A fitted model's guesses for known or invented materials:

* K4Ca3Au2F16 (P-1), S_F defect: ML-r²SCAN with HSE06 band edges (remark: further charges may be stable) (0/+) donor level below the conduction band 2.37 eV
* magnesium metaborate (MgB2O4) (Fd-3m), O_i defect: ML-HSE06 (remark: further charges may be stable) (0/+) donor level below the conduction band 6.99 eV
* AlGe2Pd6Se12 (I-43m), Pd on Ge's site: ML-r²SCAN+rVV10 with HSE06 band edges (remark: further charges may be stable) (0/+) donor level below the conduction band 0.76 eV
* rubidium silver sulfide RbAg$_{3}$S$_{2}$ (C2/m, no. 12), K on the Rb site: ML-r²SCAN with HSE06 band edges (remark: further charges may be stable) (0/+) donor level below the conduction band 1.19 eV
* Be12Cd8Ge20Sb7P33 (P21/c), V_Sb defect: ML-r²SCAN with HSE06 band edges (remark: further charges may be stable) (0/+) donor level below the conduction band 0.84 eV
* BiRhSe (P213), F_Se defect: ML-HSE06 (remark: further charges may be stable) (0/+) donor level below the conduction band 0.02 eV
* TiSi2O6 (P21/c), Nb_Ti defect: ML-DD-RSH-CAM (remark: further charges may be stable) (0/+) donor level below the conduction band 1.79 eV
* zinc sulfide (ZnS) (F-43m), Fe_Zn defect: ML-HSE06 (remark: further charges may be stable) (0/+) donor level below the conduction band 2.48 eV
* Ca3CdS4 (P-43m), Al_Ca defect: ML-r²SCAN with HSE06 band edges (remark: further charges may be stable) (0/+) donor level below the conduction band 0.25 eV
* strontium magnesium niobate (Sr3MgNb2O9) (P-1), Al_Mg defect: ML-HSE06 (remark: further charges may be stable) (0/+) donor level below the conduction band 0.36 eV
* HgCdO2 (R-3m), La_Hg defect: ML-HSE06 (remark: further charges may be stable) (0/+) donor level below the conduction band 0.06 eV
* tin(IV) fluoride (SnF4) (I4/mmm), Sb_Sn defect: ML-HSE06 (remark: further charges may be stable) (0/+) donor level below the conduction band 1.06 eV
* Al8Ga7BN16 (C2), N_Ga defect: ML-DD-RSH-CAM (remark: further charges may be stable) (0/+) donor level below the conduction band 2.60 eV
* In2O3 (Pbcn), Mg on O's site: ML-r²SCAN with HSE06 band edges (remark: further charges may be stable) (0/+) donor level below the conduction band 0.04 eV
* Na14Cd2O9 (P-3), Co on Cd's site: ML-r²SCAN with HSE06 band edges (remark: further charges may be stable) (0/+) donor level below the conduction band 1.06 eV
* calcium molybdate (CaMoO4) (Immm), Cl_O defect: ML-HSE06 (remark: further charges may be stable) (0/+) donor level below the conduction band 1.75 eV